Surrogate-model predictions

| Compound | Theory | Remark | Work of separation [J m⁻²] |
|---|---|---|---|
| Pd2Ge (10-10) [P-62m] on a Sc3InN (110) [Pm-3m] substrate | ML-r2SCAN+rVV10 | - | 2.97 |
| NbN (100) [Fm-3m] on an Y2C (0001) [R-3m] substrate | ML-r2SCAN+rVV10 | - | 2.37 |
| Os (0001) on TaC (110) | ML-r2SCAN+rVV10 | this method has passed no lab check, and failed one on pairs that react | 5.16 |
| InBi (102) [P4/nmm] on a SrIn2O4 (100) [Pnma] substrate | ML-r2SCAN+rVV10 | this method failed a lab check: work of separation | 0.98 |
| HfGe2 (010) [Cmcm] on an Ag (111) [Fm-3m] substrate | ML-r2SCAN+rVV10 | - | 2.17 |
| Li (110) [Im-3m] on a TaGe2 (10-10) [P6_222] substrate | ML-r2SCAN+rVV10 | - | 2.17 |
| TaIr3 (100) [Pm-3m] on a PrHg (111) [Pm-3m] substrate | ML-r2SCAN+rVV10 | - | 3.76 |
| Pt (100) [Fm-3m] on a Nb2Se9 (001) [P-1] substrate | ML-r2SCAN+rVV10 | this method failed a lab check: work of separation | 1.84 |
| MgS (100) [Fm-3m] on a Tm2O2S (01-11) [P-3m1] substrate | ML-r2SCAN+rVV10 | - | 1 |
| Fe (100) [Im-3m] on an YMg (111) [Pm-3m] substrate | ML-r2SCAN+rVV10 | - | 2.88 |
| BaS (100) [Fm-3m] on a CuInTe2 (001) [I-42d] substrate | ML-r2SCAN+rVV10 | - | 0.4 |
| WSi2 (101) [I4/mmm] on a Co2B (101) [I4/mcm] substrate | ML-r2SCAN+rVV10 | - | 4.02 |